# Predictions of a model fitted to DFT for known or invented materials (not calculations)

With ML-r2SCAN, we obtain for rhombohedral KErS$_{2}$ (R-3m, #166) a static permittivity of 11.
With ML-r2SCAN, we obtain for monoclinic Ti$_{2}$Ga$_{7}$Cu$_{3}$Pd$_{3}$Ru$_{6}$ (Cm, #8) a resistivity at 300 K of 34 μΩ cm.
Calculations on rhombohedral NaBiS$_{2}$ (R-3m, #166) with ML-r2SCAN yield a hole mass of 1.1 m_e.
With ML-r2SCAN, we obtain for Zr in Ag at 650 K a free energy of segregation to grain boundaries of -0.1 eV.
With ML-r²SCAN+rVV10 with HSE06 band edges, we obtain for an Ag(001)/CuAlO$_{2}$(01−12) (delafossite type) stack an electron barrier of 1.4 eV.
Calculations on rhombohedral Ba$_{2}$Th$_{3}$N$_{4}$ (R3m, #160) with ML-r2SCAN yield an estimated band gap of 0.0 eV.
Calculations on bilayer Sn2Se3 with ML-r²SCAN+rVV10 (remark: this method failed a lab check) yield a work of separation of 0.32 J/m².
Calculations on orthorhombic Cu$_{3}$Si(100) (Pmmn, #59) with ML-r²SCAN+rVV10 yield a surface energy of 1.6 J/m².